Estimated by a model fitted to DFT

We ran surrogate r2SCAN+rVV10 on the cubic LaCd (111)/tetragonal TiH2 (101) interface and found that its work per unit area to separate the interface into two free surfaces is 1.54 J/m².